ML estimates for known or invented materials (not calculations).

[ML-r2SCAN+rVV10 with HSE06 band edges] hexagonal Zr5Al3C(0001)/tetragonal CdSiAs2(110) contact (remark: this method failed a lab check): n-type SBH = 0.65 eV
[ML-r2SCAN+rVV10 with HSE06 band edges] cubic AcH2(111)/cubic CaO(100) contact (remark: this method failed a lab check): n-type SBH = 1.44 eV
[ML-r2SCAN+rVV10 with HSE06 band edges] cubic Ti3AlC(111)/orthorhombic SiS2(100) contact (remark: this method failed a lab check): n-type SBH = 1.86 eV
[ML-r2SCAN+rVV10 with HSE06 band edges] cubic TmAu(100)/cubic ZnS(110) contact (remark: this method failed a lab check; 4f levels left out): n-type SBH = 0.92 eV
[ML-r2SCAN+rVV10 with HSE06 band edges] tetragonal TaO2(110)/trigonal La2O3(01-11) contact (remark: this method failed a lab check): n-type SBH = 1.49 eV
[ML-r2SCAN+rVV10 with HSE06 band edges] tetragonal Mo5Si3(110)/cubic BN(110) contact (remark: this method failed a lab check): n-type SBH = 3.05 eV
[ML-r2SCAN+rVV10 with HSE06 band edges] orthorhombic PtSi(100)/cubic PbSe(100) contact (remark: this method failed a lab check): n-type SBH = -0.09 eV
[ML-r2SCAN+rVV10 with HSE06 band edges] hexagonal Zr5Si3(10-10)/cubic ThO2(110) contact (remark: this method failed a lab check): n-type SBH = 1.36 eV
[ML-r2SCAN+rVV10 with HSE06 band edges] tetragonal YB4(110)/tetragonal MgF2(100) contact (remark: this method failed a lab check): n-type SBH = 2.24 eV
[ML-r2SCAN+rVV10 with HSE06 band edges] orthorhombic Ni2Si(100)/tetragonal HfGeO4(112) contact (remark: this method failed a lab check): n-type SBH = 2.52 eV
[ML-r2SCAN+rVV10 with HSE06 band edges] P6/mmm HfB2(10-11) on P-3m1 CaMg2Sb2(0001), fit 3 (remark: this method failed a lab check): n-type SBH = 0.54 eV
[ML-r2SCAN+rVV10 with HSE06 band edges] orthorhombic BaPd(010)/HfO2(011) (Pbca) contact (remark: this method failed a lab check): n-type SBH = 1.33 eV
[ML-r2SCAN+rVV10 with HSE06 band edges] cubic Al(111)/cubic ZnAl2O4(111) contact (remark: this method failed a lab check): n-type SBH = 1.75 eV
[ML-r2SCAN+rVV10 with HSE06 band edges] cubic Pb(111)/tetragonal MgF2(101) contact (remark: this method failed a lab check): n-type SBH = 2.61 eV
[ML-r2SCAN+rVV10 with HSE06 band edges] hexagonal NbSi2(0001)/tetragonal La2Pd2O5(110) contact (remark: this method failed a lab check): n-type SBH = 0.73 eV
[ML-r2SCAN+rVV10 with HSE06 band edges] hexagonal Ti2AlC(0001)/tetragonal Bi2O2Se(101) contact (remark: this method failed a lab check): n-type SBH = -0.59 eV